Surrogate-model predictions

quartz (SiO2) (P3221, no. 154), Ag substitutional on Si neighboring a Li substitutional on Si by surrogate HSE06 hybrid DFT (remark: shallow levels aren't counted) => (0/+) charge transition level above the VBM 0.98 eV